Estimated by a model fitted to DFT

formula, method, remark, work of separation [J/m²]
Ta₅B₆(010) (Cmmm)/TlAlF₄(001) (P4/mmm) interface, surrogate r2SCAN+rVV10, this method failed a lab check: work of separation, 0.44
CrO₂(101) (P4₂/mnm)/Ti₅Al₂C₃(0001) (R-3m) interface, surrogate r2SCAN+rVV10, -, 5.27
TiRe(100) (Pm-3m)/YB₄(001) (P4/mbm) interface, surrogate r2SCAN+rVV10, -, 5.82
Ru₂B₃(10-10) (P6₃/mmc)/PdCoO₂(01-12) (R-3m) interface, surrogate r2SCAN+rVV10, -, 3.4